Formula	Symmetry	System	Method	Result
monoclinic BaMoF5	C2/c	-	ML-r²SCAN+U and HSE06	static dielectric constant 5.64
orthorhombic Na3AlTe3	Cmc2_1	interstitial tellurium (Te_{i}) diffusion, ion charge: 2, path: the easiest	ML-r²SCAN on a learned potential's paths	migration barrier 0.32 eV
trigonal Cs2Lu2Bi2O7	P-3m1	(11-20) surface	ML-r2SCAN	ionization energy 4.87 eV
orthorhombic BaYIn3O7	Cmm2	-	ML-r2SCAN	formation energy -2.40 eV per atom